Surrogate-model predictions for real and hypothetical materials

| formula | method | remark | Young's modulus E [GPa] |
|---|---|---|---|
| a-Zr$_{0.64}$Si$_{0.2}$Hf$_{0.16}$O$_{x}$N$_{y}$ (N/(N+O) = 0.49) | ML-r²SCAN+rVV10 | a learned potential made the glass | 149 |
| amorphous As82Zn12Al6 oxide | ML-r²SCAN+rVV10 | a learned potential made the glass | 47.6 |
| amorphous Fe82Si10Zr8 oxide | ML-r²SCAN+rVV10 | a learned potential made the glass | 99 |
| a-In$_{2}$O$_{3}$-SnO$_{2}$-SiO$_{2}$ (32.5 mol% In$_{2}$O$_{3}$ and 22.5 mol% SiO$_{2}$, balance SnO$_{2}$) | ML-r²SCAN+rVV10 | a learned potential made the glass | 105 |
| amorphous Zr57N43 at 2.581 g/cm³ | ML-r²SCAN+rVV10 | a learned potential made the glass | 192 |
| As$_{8}$Ge$_{9}$W$_{83}$ metallic glass | ML-r²SCAN+rVV10 | a learned potential made the glass | 194 |
| a-Ga$_{2}$O$_{3}$-SrO-ZnO-SiO$_{2}$ (28 mol% ZnO, 22 mol% Ga$_{2}$O$_{3}$ and 14.6 mol% SiO$_{2}$, balance SrO) | ML-r²SCAN+rVV10 | a learned potential made the glass | 73 |
| a-As$_{34}$Pb$_{20}$Sb$_{8}$Te$_{38}$ | ML-r²SCAN+rVV10 | a learned potential made the glass | 23.9 |